Machine-learning estimates, not calculations

surrogate r²SCAN+rVV10 run on cubic LiTl(100) on cubic ThN(111) finished: work of separation per unit area = 1.9 J/m2
surrogate r²SCAN+rVV10 run on orthorhombic BaPd(010) on orthorhombic FeSe2(001) (remark: this method failed a lab check: work of separation) finished: work of separation per unit area = 1.3 J/m2
surrogate r²SCAN+rVV10 run on Pm-3m YbHg(110) on Cmcm SrSn(010) finished: work of separation per unit area = 1.2 J/m2
surrogate r²SCAN+rVV10 run on cubic ScAl3(100) on cubic Pt(100) finished: work of separation per unit area = 6.5 J/m2
surrogate r²SCAN+rVV10 run on In(101) on WC-ended W2C(110) (ζ-Fe2N structure) (remark: this method has passed no lab check, and failed one on pairs that react) finished: interface separation energy = 2.4 J/m2
surrogate r²SCAN+rVV10 run on Zr(0001) on a rutile-structured SnO2(101) substrate (remark: this method failed a lab check: a work of adhesion's change between two substrates) finished: interface separation energy = 6 J/m2
surrogate r²SCAN+rVV10 run on hexagonal VB2(10-11) on tetragonal Ta2Ni(101) finished: work of separation per unit area = 4.6 J/m2
surrogate r²SCAN+rVV10 run on tetragonal WSi2(101) on cubic CuI(110) (remark: this method failed a lab check: work of separation) finished: work of separation per unit area = 0.9 J/m2
surrogate r²SCAN+rVV10 run on hexagonal WB2(0001) on orthorhombic AgCuS(001) (remark: this method failed a lab check: work of separation) finished: work of separation per unit area = 3.5 J/m2
surrogate r²SCAN+rVV10 run on Pt(001) on a wurtzite-structured BeO(11−20) substrate (remark: this method failed a lab check: a work of adhesion's change between two substrates) finished: interface separation energy = 0.8 J/m2
surrogate r²SCAN+rVV10 run on Pnma ZrGe(110) on R-3m Y2C(10-14) finished: work of separation per unit area = 2 J/m2
surrogate r²SCAN+rVV10 run on orthorhombic CuSe2(101) on cubic TiN(100) finished: work of separation per unit area = 1.2 J/m2